Approximate values from a learned model for materials that may not exist (not simulated directly).

ML-r2SCAN with HSE06 band edges gives O vacancy in Sr3Ge2O7 (space group P21/c) (in the growth that favours it most) (remark: further charges may be stable) a formation energy with Fermi level in mid gap of 0.4 eV.